Estimated by a model fitted to DFT

{"compound": "cobalt disilicide (111) with a nickel antimonide (10-11) overlayer", "method": "surrogate r2SCAN+rVV10", "work of separation [J/m2]": 2.5}
{"compound": "MgAl2C2(0001) with a trigonal lanthanum oxide (0001) overlayer", "method": "surrogate r2SCAN+rVV10", "work of separation [J/m2]": 1.04}